Machine-learning estimates, not calculations

[ML-r²SCAN+rVV10] P-3m1 Ge₂As₂Te₅(0001)/R-3m RbTmO₂(0001): work per unit area to separate the interface into two free surfaces = 0.32 J/m²
[ML-r²SCAN+rVV10] P-3m1 Ta₂C(01-11)/Fm-3m Co₂MnSi(110): work per unit area to separate the interface into two free surfaces = 3.83 J/m²
[ML-r²SCAN+rVV10] P4mm BaTiO₃(100)/Amm2 KNbO₃(100): work per unit area to separate the interface into two free surfaces = 1.06 J/m²
[ML-r²SCAN+rVV10] I4/mmm Gd₂BiO₂(103)/P6₃/mmc Sc₂O₂S(0001) (remark: this method failed a lab check: work of separation): work per unit area to separate the interface into two free surfaces = 0.96 J/m²